About these data: all values are estimated by a machine-learned model of the named method and are neither calculated nor measured. Some random noise has been added.

Note on W-terminated WC(0001) coated with Sn(100), with carbon at 10.8 atoms per nm² at the boundary (remark: this method has passed no lab check, and failed one on pairs that react): work of separation with estimated r2SCAN+rVV10 is about 1.9 J m-2.
With estimated r2SCAN, the work of separation (relaxed separated slabs minus the joined interface, per unit area, with the impurity on its preferred side) for the Ce(111)/MoB(110) interface with oxygen at a coverage of 1.12 ML (remark: not checked against measurements) is 0.4 J m-2.
In the estimated r2SCAN description of Cr(110) bonded to PbWO₄(101) with fluorine at a coverage of 1/4 ML in between (remark: not checked against measurements), the impurity-modified work of separation is 0.5 J m-2.
The estimated r2SCAN value of the film-substrate work of separation (including relaxation, with the impurity remaining on the surface where it is more stable) for TiN(001) coated with Mg(0001), with 1.2e15 oxygen atoms per square centimetre at the boundary (remark: not checked against measurements) is about 1.8 J m-2.
Next is Sr(001) deposited over an amount of aluminum equivalent to 1.17 ML on Ti-terminated TiB₂(0001) (remark: not checked against measurements), where estimated r2SCAN puts the relaxed work of adhesion at 1.94 J m-2.
For an overlayer of Nb(110) on TiN(110) with 1.1e15 silicon atoms per square centimetre at the buried interface (remark: not checked against measurements), we find the estimated r2SCAN separation energy per unit area (after relaxation, impurity kept on the side that minimizes the energy) to be 2.8 J m-2.
The interfacial work of separation for an overlayer of Ir(111) on Sr-terminated SrHfO₃(010) with silicon impurities at 6.0e14 cm⁻² at the buried interface (remark: this method failed a lab check: a work of adhesion's change between two substrates), according to estimated r2SCAN+rVV10, is 2.4 J m-2.
For a layer of Ru(0001) on a substrate of YVO₄(100) with 3.4 atoms/nm² of hydrogen sandwiched between them (remark: not checked against measurements), estimated r2SCAN gives the relaxed separation work as 0.4 J m-2.
This section concerns the Zn(0001)/rutile-structured TiO₂(110) junction incorporating chlorine at 0.62 monolayer coverage (remark: this method failed a lab check: a work of adhesion's change between two substrates), whose work of separation after relaxation in estimated r2SCAN+rVV10 is 0.7 J m-2.
With estimated r2SCAN, the work of separation (relaxed, with the impurity staying on whichever surface gives the lower energy) for the interface between Nb(110) and Ti-terminated Ti₂AlN(0001) containing 9.2 atoms/nm² of titanium (remark: not checked against measurements) is 3.54 J m-2.
